# Output of a DFT surrogate for materials that may not exist

ML-r²SCAN gives Ti5Ag3Pt20Au2 [Ia-3] an interband ε2 (1.5 eV) of 44.0.

ML-r²SCAN+rVV10 gives Gd4Ba2Ge3As2Se18 [R3, rhombohedral] a vibrational free energy (600 K) of -204 meV/atom.

ML-r²SCAN with HSE06 band edges gives the AlGaN2(0001)–PtBi interface (remark: this method failed a lab check) a hole barrier of 2.55 eV.

ML-r²SCAN predicts that AuCo2V [P4/mmm, tetragonal] has a reflectance (450 nm) of 65.5 %.

ML-r²SCAN+rVV10 gives Nb2C(100)/SrIn2P2(0001) a shortest distance across of 2.35 Å.

ML-r²SCAN predicts that Ga2Ti19Te9C7 [Pc, monoclinic] has a unscreened plasma energy of free electrons of 1.96 eV.

ML-r²SCAN gives Mg7Sn5La [Imm2, orthorhombic] a mean sound speed of 2.41 km/s.

ML-r²SCAN gives YAlNi2Mg4 [P4/m, tetragonal] a permittivity at 633 nm (ε2) of 21.0.

ML-r²SCAN gives lithium uranate [C2/c, monoclinic] a minimum lattice thermal conductivity of 0.98 W/(m K).

ML-r²SCAN gives AlSn2Mg [P4/mmm, tetragonal] an elastic constant (C11) of 70 GPa.

ML-r²SCAN+U+rVV10 gives RaCrSnF6 [P1] a net moment of 0.386 μB per atom.

ML-r²SCAN predicts that DySn4Ge3W [P-1, triclinic] has an absorption of a small sphere in water (700 to 1350 nm) of 3.19 μm²/μm³.

ML-r²SCAN gives CaGa2(P2O7)2 [Pc] a vibrational free energy (1000 K) of -142 meV/atom.

ML-r²SCAN+U shifted to the HSE06 gap predicts that MnV(PO4)2 [P1] has a Abbe number of 10.8.

ML-r²SCAN gives TaAl2O4N [Pnma, orthorhombic] (T/K = 300) a frequency below which heat is carried (90%) of 223 cm-1.

ML-r²SCAN shifted to the HSE06 gap predicts that PbCs2F6 [P-3m1, trigonal] has a Abbe number of 54.8.

ML-r²SCAN+rVV10 predicts that Ba2Se3 [C2/c, monoclinic] has an estimated least direct gap slope with log volume of 0.49 eV.

ML-r²SCAN+rVV10 predicts that Cd2OTe [I-42d, tetragonal] has a density of 6.44 g/cm³.

ML-r²SCAN gives Ni3Y2 [Cmce, orthorhombic] a plasmonic quality −ε1/ε2 at 633 nm of 0.13.

ML-r²SCAN gives BeZnTe2 [Pmc2_1, orthorhombic] a hole polaron mass of 0.42 m_e.

ML-r²SCAN gives Al3RuCO7 [P3m1] a states at Fermi level with spin-orbit coupling of 0.130 per eV per atom.

ML-r²SCAN predicts that Zn2La5Mn [I4/mmm, tetragonal] has a resistivity times mean free path along worst axis of 27.6 ×10⁻¹⁶ Ω m².

ML-r²SCAN+U predicts that V15InCu16O48 [Pmn2_1, orthorhombic] has a lead of parallel spins over the best other order of -2 meV per magnetic atom.

ML-r²SCAN+rVV10 gives PdMnTe4 [P-62m, hexagonal] an elastic constant (C33) of 67 GPa.